Estimates for ideal, clean interfaces

estimated r2SCAN+rVV10 predicts that a hexagonal WC(10-10)/TaN(11-20) (P-62m) junction has a work of separation of 3.14 J/m².
estimated r2SCAN+rVV10 gives K2PdCl4 (001) (P4/mmm) covered by Rb2PtCl6 (100) (Fm-3m) a work of separation of 0.6 J/m².
estimated r2SCAN+rVV10 predicts that a β-PbF<sub>2</sub>(110)/double perovskite Ca<sub>3</sub>WO<sub>6</sub>(10-1) junction has a work of separation of 1.49 J/m².
estimated r2SCAN+rVV10 gives a tetragonal AgYTe<sub>2</sub>(101)/rhombohedral Sb<sub>2</sub>Te<sub>3</sub>(0001) junction a work of separation of 0.29 J/m².
estimated r2SCAN+rVV10 gives Pt<sub>3</sub>Sn(111) on a Ti-terminated Ti<sub>3</sub>SiC<sub>2</sub>(0001) substrate (remark: this method has passed no lab check, and failed one on pairs that react) a work of separation of 5.01 J/m².
estimated r2SCAN+rVV10 gives a cubic LaPb<sub>3</sub>(111)/trigonal La<sub>2</sub>O<sub>2</sub>Se(0001) junction (remark: this method failed a lab check: work of separation) a work of separation of 0.9 J/m².
estimated r2SCAN+rVV10 predicts that a trigonal HfTe<sub>2</sub>(0001)/rhombohedral Sb<sub>2</sub>TeSe<sub>2</sub>(0001) junction (remark: this method failed a lab check: work of separation) has a work of separation of 0.32 J/m².
estimated r2SCAN+rVV10 predicts that a tetragonal Ba<sub>2</sub>SnO<sub>4</sub>(001)/hexagonal InN(10-10) junction has a work of separation of 0.82 J/m².
estimated r2SCAN+rVV10 predicts that I4/mcm Fe2B(211) on Pm-3m TbMg(110) has a work of separation of 2.78 J/m².
estimated r2SCAN+rVV10 gives a tetragonal CuAl<sub>2</sub>(110)/L12 ScRh<sub>3</sub>(111) junction a work of separation of 4.34 J/m².
estimated r2SCAN+rVV10 predicts that a tetragonal Zr<sub>3</sub>Te(100)/face-centered cubic Ag(100) junction has a work of separation of 2.03 J/m².
estimated r2SCAN+rVV10 gives Cmcm ScSi(010) on C2/m CoGe(001) a work of separation of 3.76 J/m².
estimated r2SCAN+rVV10 predicts that a cubic PdCu<sub>3</sub>(100)/orthorhombic Pd<sub>3</sub>Te<sub>2</sub>(010) junction has a work of separation of 2.53 J/m².
estimated r2SCAN+rVV10 predicts that a rocksaline MgMoN<sub>2</sub>(0001)/olivine-type Ca<sub>2</sub>GeO<sub>4</sub>(010) junction has a work of separation of 2.24 J/m².
estimated r2SCAN+rVV10 gives I-42d MgSiAs2(001) on Pm-3m Mg3NF3(100) a work of separation of 0.96 J/m².
estimated r2SCAN+rVV10 predicts that Rh(111) on a VB(111) substrate (remark: this method has passed no lab check, and failed one on pairs that react) has a work of separation of 5.15 J/m².